SnTiHfO<sub>6</sub> [P2<sub>1</sub>/c, #14] was studied in ML-r2SCAN, where its electronic permittivity by r2SCAN equals 4.94. V<sub>4</sub>Mo<sub>2</sub>Ge<sub>9</sub>(10-10) surface [P-3c1, #165] was studied in ML-RPBE, where its adsorption energy of H by RPBE equals -0.14 eV. Within ML-HSE06 with spin-orbit coupling where it matters, over all directions, AlAsTe<sub>3</sub> [R-3, #148] (carriers: electrons) is found to have an electron effective mass of 0.32 m_e. V<sub>3</sub>Bi<sub>2</sub>Cs<sub>3</sub>O<sub>12</sub> [R-3m, #166] was studied in ML-HSE06, where its electronic permittivity equals 3.65. the ML PtSe<sub>2</sub>/PdTe<sub>2</sub> interface was studied in ML-r²SCAN+rVV10 with HSE06 band edges (remark: this method failed a lab check), where its electron barrier equals 0.75 eV. Sc<sub>6</sub>Cd<sub>11</sub>O<sub>3</sub>(1 1 2) surface [I4/mcm, #140] was studied in ML-r2SCAN, where its surface energy equals 0.94 J/m2. Within ML-r²SCAN+rVV10, a film of Al<sub>3</sub>Sc(111) on C-terminated MoC(0001) (tungsten carbide structure) (remark: this method failed a lab check) is found to have a work of separation of 5.42 J/m². Within ML-r²SCAN+rVV10, BeZn<sub>3</sub>Se<sub>4</sub>(2 2 1) surface [P-43m, #215] (from the bulk band edges) is found to have an ionization potential of 6.03 eV. SnBa<sub>2</sub>S<sub>4</sub> [P2<sub>1</sub>/c, #14] was studied in ML-r²SCAN+rVV10, where its hole mass equals 1.88 m_e. Within ML-r²SCAN+rVV10 with HSE06 band edges, the ML MoSSe (Se side down)/Ti(0001) interface (remark: this method failed a lab check) is found to have an electron barrier of 0.88 eV. Mg<sub>3</sub>BiO<sub>5</sub> [P1, #1] was studied in ML-r²SCAN+rVV10, where its mean lattice thermal conductivity with one isotope of each element at 300 K by the Boltzmann equation in r2SCAN equals 4.0 W/(m K). TlGeS [P4/nmm] was studied in ML-HSE06, where its predicted band gap equals 0.03 eV. the a-SiO<sub>2</sub>–W<sub>3</sub>Si interface was studied in ML-r2SCAN (remark: a learned potential made the glass), where its unrelaxed work of separation equals 0.91 J/m². Within ML-HSE06, MgCo4O8 [C2/m] is found to have a predicted band gap of 2.49 eV. Within ML-r2SCAN, the Al_Ir + Ir_Al antisite pair in Al<sub>3</sub>Ir<sub>2</sub> [P-3m1, #164] (charge: 0) is found to have an energy to exchange two nearby atoms of 2.39 eV. YPbNaF<sub>6</sub>(1 2 0) surface [P2<sub>1</sub>2<sub>1</sub>2<sub>1</sub>, #19] was studied in ML-PBEsol, where its ionization potential equals 7.26 eV.